These calculated values have been blurred a little, so none is exact

HfO2 (Pca21), first-neighbour pair formed by N on the O sublattice and substitutional Al on the Hf site by approximate HSE06 => +1/-1 level, VBM-referenced 2.86 eV